ML-r²SCAN+rVV10 gives the (210) surface of POF3 (Pa-3) an ionization energy of 9.49 eV.
ML-r²SCAN+U gives CaMg3Sn4O12 (Im-3) a mean electron mass of 0.30 m_e.
ML-r²SCAN+rVV10 predicts that SnMgMnTe3 (Cmcm) has a hole mass of 0.53 m_e.
ML-DFT (r2SCAN) predicts that NaBe2PH2 (Cmcm) (at 300 K) has an isotopically pure lattice thermal conductivity of 4.4 W/(m K).
ML-DFT (r2SCAN) gives Ir6Ga5W (Immm) a plasma frequency of 4.29 eV.
ML-DFT (r2SCAN) predicts that Hf3TiSn4C2 (Aem2) has a predicted band gap of 0.00 eV.
ML-DD-RSH-CAM gives a bismuth-on-barium antisite defect (BiBa) in BaBi2C4O10 (P21/c) (remark: further charges may be stable) a transition level above valence band (+1/0) of 4.09 eV.
ML-r²SCAN+U predicts that Cu8NiMn7O16 (P-1) has a shear modulus of 44.7 GPa.
ML-r²SCAN+rVV10 predicts that Ga4Te3 (Pnnm) has a mean lattice thermal conductivity with one isotope of each element at 300 K by the Boltzmann equation in r2SCAN of 1.10 W/(m K).
ML-DFT (r2SCAN) predicts that amorphous 40Al2O3-31Y2O3-29Sc2O3 (mol%) (remark: a learned potential made the glass) has a predicted gap with tail states of 4.19 eV.
ML-DFT (r2SCAN) predicts that the interface between Mo3Si and AlGaN2(10-10) has an interface energy of 2.14 J/m².
ML-r²SCAN+rVV10 gives Sb2S3(100) on SrWO4(001) (remark: this method failed a lab check) a work of separation of 0.30 J/m².
ML-DFT (r2SCAN) gives amorphous 43.5B2O3-21.7K2O-26.1SiO2-8.7In2O3 (mol%) (remark: a learned potential made the glass) a static dielectric constant of 5.90.
ML-DFT (r2SCAN) gives a dilute Mo solute in Nb (Im-3m) a heat of solution from its element of -0.27 eV.
ML-DFT (r2SCAN) predicts that a neutral O vacancy in Sr2LaTa3O11 (Immm) (O-rich) has a defect formation energy of 6.17 eV.
ML-r²SCAN+rVV10 with HSE06 band edges predicts that the ScAl3(111)/Th3P4(100) contact (remark: this method failed a lab check) has an electron barrier of -0.16 eV.